Surrogate-model predictions

compound & symmetry & system & functional & remark & result \\
\hline
4H-silicon carbide & - & N–Au complex (NC–AuC) & ML-estimated HSE06 & shallow levels aren't counted & transition level above valence band (0/-1) 2.12 eV \\
α-gallium nitride & - & Cl–Mg complex (Cl$_{i}$–Mg$_{Ga}$) & ML-HSE06 & shallow levels aren't counted & transition level above valence band (0/-1) 2.88 eV \\
monoclinic hafnia & P2$_{1}$/c, no. 14 & Mo–F complex (MoHf–FO) & surrogate HSE06 & - & binding energy (positive if they attract) (Fermi level at mid-gap) -0.28 eV \\
alpha-aluminum oxide & - & Mg–Fe complex (MgAl–FeAl) & ML-HSE06 & shallow levels aren't counted & transition level above valence band (-2/-3) 7.99 eV \\